These calculated values have been blurred a little, so none is exact

According to approximate HSE06, a complex of Fe substituting for Ga and one N atom in an interstitial position at nearest-neighbour separation in wurtzite GaN has a +2/+1 thermodynamic level (from VBM) of -0.01 eV. According to approximate HSE06, a complex of nitrogen in place of one oxygen atom and silicon at a scandium site in cubic Sc2O3 has a 0/-2 ionization level above the VBM of 5.35 eV. At the approximate HSE06 level, a Ti_Hf substitution in monoclinic HfO2 shows a position of the 0/-1 level above the VBM of 3.49 eV. According to approximate HSE06, oxygen replacing a fluorine atom paired with a missing fluorine atom in CaF2 (Fm-3m) (remark: the host may rearrange around O_F–v_F(+2)) has a thermodynamic charge transition level (+2/+1) from the valence band of 1.89 eV. At the approximate HSE06 level, H at an interstitial site immediately neighbouring substitutional C on the O site in monoclinic ZrO2 (P21/c) shows a -1/-3 level, VBM-referenced of 5.06 eV. At the approximate HSE06 level, a N interstitial in 4H-SiC (P63mc) (remark: N_i can rearrange into a lower defect) shows a +1/0 thermodynamic level (from VBM) of 0.46 eV. According to approximate HSE06, a complex of a vacant Si site and the O vacancy at nearest-neighbour separation in sinoite (Si2N2O) (remark: v_O–v_Si(-3) may not be converged) has a -2/-3 level, VBM-referenced of 3.77 eV. At the approximate HSE06 level, Mg on Si's site next to P on Si's site in α-quartz SiO2 (remark: the host may rearrange around Mg_Si–P_Si(+2); the host may rearrange around Mg_Si–P_Si(+1)) shows a +2/+1 level, VBM-referenced of 0.68 eV. At the approximate HSE06 level, the aluminum vacancy in theta-Al2O3 (remark: v_Al(-3) may not be converged) shows a transition level above valence band (-2/-3) of 2.47 eV. According to approximate HSE06, a nitrogen atom occupying an oxygen site in bixbyite Y2O3 has a +4/+2 ionization level above the VBM of 1.19 eV. According to approximate HSE06, Zn on Ga's site next to Zr on Ga's site in β-Ga2O3 has a position of the +1/0 level above the VBM of 0.5 eV. According to approximate HSE06, the S_As-Si_Ga complex in zinc-blende GaAs has a ε(+2/+1) − E_V of 0.55 eV. According to approximate HSE06, a B vacancy beside C replacing a N atom in cubic BN (remark: C_N–v_B(+1) can rearrange into a lower defect; C_N–v_B can rearrange into a lower defect) has a transition level above valence band (+1/0) of -0.08 eV. At the approximate HSE06 level, the Hf_In-V_In pair in bixbyite In2O3 (remark: Hf_In–v_In(+2) can rearrange into a lower defect; the host may rearrange around Hf_In–v_In(+2); the host may rearrange around Hf_In–v_In(+1)) shows a (+2/+1) level measured from the valence band maximum of 0.48 eV. At the approximate HSE06 level, Ti on the Mo sublattice as a nearest neighbour of one O atom in place of a host S atom in 2H-MoS2 (P63/mmc) shows a location of ε(-1/-2) above the valence band edge of 0.78 eV. According to approximate HSE06, the Li-on-Al substitution next to Ge on the Al sublattice in wurtzite AlN (P63mc) has a transition level above valence band (0/-1) of 1.51 eV. According to approximate HSE06, the Cd vacancy beside a F_Te substitution in zinc-blende CdTe has a ε(+1/-1) referenced to the valence band edge of 0.35 eV. At the approximate HSE06 level, Li on Mg's site next to interstitial H in MgO (Fm-3m) shows a ε(0/-2) above the valence band maximum of 5.53 eV. At the approximate HSE06 level, an interstitial H atom paired with substitutional Si on the Ge site at nearest-neighbour distance in quartz-type GeO2 (remark: the host may rearrange around Si_Ge–H_i(-1)) shows a +1/-1 thermodynamic level (from VBM) of 5 eV. According to approximate HSE06, substitutional Zn on the Cu site and Na on the Cu sublattice on neighbouring sites in cuprite Cu2O has a +1/0 level, VBM-referenced of 1.53 eV. At the approximate HSE06 level, Al on Zn's site next to Cl on Se's site in zinc-blende ZnSe (remark: the host may rearrange around Al_Zn–Cl_Se(0)) shows a +2/0 charge-state transition energy above the VBM of 2.33 eV. According to approximate HSE06, Zr on Si's site in beta-Si3N4 has an energy of the 0/-1 transition above the valence band top of 4.28 eV. According to approximate HSE06, Zn occupying one Sn site and Zn substituting for Sn on neighbouring sites in rutile SnO2 (remark: the host may rearrange around Zn_Sn–Zn_Sn(-2)) has a -2/-3 level, VBM-referenced of 2.28 eV. At the approximate HSE06 level, interstitial O beside Ta replacing a Hf atom in HfZrO4 (Pc) (an ordered alloy) shows a transition level above valence band (-1/-2) of 5.33 eV.